Estimated by a model fitted to DFT

formula  method  work of separation [J/m²]
K$_2$Te(110)/ZnAl$_2$O$_4$(110)  surrogate r2SCAN+rVV10  0.8
body-centered cubic W(110)/Ta$_2$GaC(0001)  surrogate r2SCAN+rVV10  5.86